Surrogate-model predictions

Formula & Method & Remark & Ideal work of separation [J m⁻²] \\
\hline
rhombohedral SrSn$_{2}$As$_{2}$ (0001)/cubic TiC (100) stack & ML-r2SCAN+rVV10 & - & 0.7 \\
hexagonal WS$_{2}$ (0001)/cubic antiperovskite Ca$_{3}$PN (110) stack & ML-r2SCAN+rVV10 & - & 0.7 \\
Fd-3m Ge(111) on I4122 CdAs2(100) & ML-r2SCAN+rVV10 & - & 1.1 \\
C2/m Ni3Sn4(001) on P63/mmc Zr2InN(0001) & ML-r2SCAN+rVV10 & - & 3.8 \\
hexagonal Tm (10$\bar{1}$0)/B2 TmTl (110) stack & ML-r2SCAN+rVV10 & - & 2.1 \\
cubic TiC (100)/cubic Ni$_{3}$Ge (100) stack & ML-r2SCAN+rVV10 & - & 4.1 \\
B2 NdZn (100)/hexagonal Ti (10$\bar{1}$0) stack & ML-r2SCAN+rVV10 & - & 3.1 \\
bct In (110)/monoclinic Ga$_{4}$GeO$_{8}$ (001) stack & ML-r2SCAN+rVV10 & this method failed a lab check: work of separation & 0.9 \\
cubic Ir (111)/B35 CoSn (10$\bar{1}$0) stack & ML-r2SCAN+rVV10 & - & 3.9 \\
cubic TiIr$_{3}$ (111)/triclinic Mg$_{2}$V$_{2}$O$_{7}$ (001) stack & ML-r2SCAN+rVV10 & this method failed a lab check: work of separation & 1.5 \\
Na (110) on a Sr-terminated SrMoO$_{3}$ (001) (cubic perovskite structure) substrate & ML-r2SCAN+rVV10 & this method has passed no lab check, and failed one on pairs that react & 0.6 \\
cubic Pd$_{16}$S$_{7}$ (110)/rock-salt ThGe (100) stack & ML-r2SCAN+rVV10 & - & 2.8 \\